| formula | symmetry | theory | remark | predicted direct gap E_g^dir [eV] |
|---|---|---|---|---|
| ClGdO4Sb2 | P4/mmm, No. 123 | ML-r²SCAN | - | 1.6 |
| Th9O10Se8 | I4/mmm | ML-HSE06 | - | 2.1 |
| LiAg3Zr2O6 | C2/m | ML-HSE06 | - | 3.7 |
| Ge2PbS3 | Pmn21, No. 31 | ML-r²SCAN+rVV10 | - | 1.4 |
| CaCs3Ni2S3Se3Tl | P21, No. 4 | ML-r²SCAN | - | 0.9 |
| CuBiO3 | P-1 | ML-r²SCAN | - | 0.6 |
| C4H12Cl3CuO2 | C2/c, No. 15 | ML-HSE06 | - | 4.3 |
| C18H10Bi6 | P-1, No. 2 | ML-HSE06 | - | 1.9 |
| Zr3SnMo4O16 | P-1 | ML-HSE06 | - | 1.6 |
| AlF6NaZn | P-31c, No. 163 | ML-HSE06 | - | 8.2 |
| La3GdHoB3O12 | P-4 | ML-HSE06 | 4f levels left out | 6.4 |
| Ba2GaHO9P2 | P21/m, No. 11 | ML-HSE06 | - | 6.5 |
| Be2Y4Ge2SiO14 | P21 | ML-HSE06 | - | 6.2 |
| CaSe4Zn3 | P63/mmc, No. 194 | ML-r²SCAN | - | 1.7 |
| AlGaS5Sn2 | Cmc21, No. 36 | ML-HSE06 | - | 2.0 |
| MnO6PbRa2 | R-3m, No. 166 | ML-r²SCAN+U | - | 1.6 |
| cubic potassium hexabromopalladate(IV) | - | ML-r²SCAN+rVV10 | - | 0.7 |
| Ag3CuH4Se3Te | P21/c, No. 14 | ML-r²SCAN | - | 0.8 |
| Fe2HBr8 | C2/m | ML-HSE06 | - | 1.2 |
| aluminogermanate sodalite Al3ClGe3Na4O12 | - | ML-HSE06 | - | 5.9 |
| Ca2MnNbO6 | P-1, No. 2 | ML-HSE06 | - | 2.6 |
| CsKSe2Zn | Ibam, No. 72 | ML-r²SCAN+rVV10 | - | 2.8 |
| CaBa2BeH6 | Fm-3m | ML-HSE06 | - | 2.0 |
| F6MnNiSn | R3, No. 146 | ML-HSE06 | - | 4.9 |